ML-r2SCAN, quasi-harmonic to first order gives Y$_3$NiO (No. 221) a r²SCAN orientation-averaged coefficient of linear thermal expansion at 300 K of 11 10⁻⁶/K. ML-r2SCAN, quasi-harmonic to first order predicts that MnZn (No. 221) has a r²SCAN orientation-averaged coefficient of linear thermal expansion at 300 K of 17 10⁻⁶/K. ML-r2SCAN, quasi-harmonic to first order predicts that MgAl$_2$Zn$_2$Rh$_5$ (No. 25) has a r²SCAN orientation-averaged coefficient of linear thermal expansion at 300 K of 10 10⁻⁶/K. ML-r2SCAN, quasi-harmonic to first order gives Fr2S2O7 (P-1) a r²SCAN orientation-averaged coefficient of linear thermal expansion at 300 K of 26 10⁻⁶/K. ML-r2SCAN, quasi-harmonic to first order predicts that Al$_5$ZnCoNi$_4$Os (No. 63) has a r²SCAN orientation-averaged coefficient of linear thermal expansion at 300 K of 10 10⁻⁶/K. ML-r2SCAN+rVV10 predicts that ordered Hg$_{0.25}$Cd$_{0.75}$S (No. 215) has an orientation-averaged linear expansion coefficient α(300 K) of 3 10⁻⁶/K. ML-r²SCAN predicts that C20H16FeN6O10 (P-1) has an orientation-averaged linear expansion coefficient α(300 K) of 15 10⁻⁶/K. ML-r2SCAN, quasi-harmonic to first order predicts that Hf3AlC2 (P63/mmc) has a r²SCAN orientation-averaged coefficient of linear thermal expansion at 300 K of 6 10⁻⁶/K.